{"formula": "S₂ScTl", "sg": "R3̄m, no. 166", "case": "(0001)-oriented surface", "xc": "ML-r2SCAN+rVV10", "valence band maximum below the vacuum level [eV]": 4.30}
{"formula": "Al₂Ba₅Te₈", "sg": "I4̄m2, no. 119", "case": "(112)-oriented surface", "xc": "ML-r2SCAN+rVV10", "valence band maximum below the vacuum level [eV]": 4.43}
{"formula": "CrGeLi₄O₆", "sg": "C2, no. 5", "case": "(101̄)-oriented surface", "xc": "ML-r2SCAN+U", "valence band maximum below the vacuum level [eV]": 5.38}
{"formula": "Ag₂BaHg₂O₄", "sg": "P4/nbm, no. 125", "case": "(310)-oriented surface", "xc": "ML-r2SCAN meta-GGA", "valence band maximum below the vacuum level [eV]": 4.98}
{"formula": "Nd₆O₇Se₂", "sg": "P3̄m1, no. 164", "case": "(101̄0)-oriented surface", "xc": "ML-r2SCAN+rVV10", "remark": "4f levels left out", "valence band maximum below the vacuum level [eV]": 4.96}
{"formula": "Cs2SrP2O6", "sg": "R-3m", "case": "(11-20) surface", "xc": "ML-r2SCAN meta-GGA", "valence band maximum below the vacuum level [eV]": 4.91}
{"formula": "Al₄MnTe₇", "sg": "P2₁, no. 4", "case": "(201̄)-oriented surface", "xc": "ML-r2SCAN meta-GGA", "valence band maximum below the vacuum level [eV]": 5.42}
{"formula": "C₈H₁₈BrNO₂SZn", "sg": "P1̄, no. 2", "case": "(100)-oriented surface", "xc": "ML-r2SCAN+rVV10", "valence band maximum below the vacuum level [eV]": 5.47}
{"formula": "Pu4Cu7NiO16", "sg": "Fddd", "case": "(011) surface", "xc": "ML-r2SCAN+U", "valence band maximum below the vacuum level [eV]": 5.44}
{"formula": "AlO₃Sc", "sg": "C2/c, no. 15", "case": "(110)-oriented surface", "xc": "ML-r2SCAN meta-GGA", "valence band maximum below the vacuum level [eV]": 6.90}
{"formula": "C₁₈H₂₆Cl₂N₂", "sg": "P1̄, no. 2", "case": "(011̄)-oriented surface", "xc": "ML-r2SCAN+rVV10", "valence band maximum below the vacuum level [eV]": 5.56}
{"formula": "NRa₂SbZn", "sg": "R3m, no. 160", "case": "(112̄0)-oriented surface", "xc": "ML-r2SCAN+rVV10", "valence band maximum below the vacuum level [eV]": 2.82}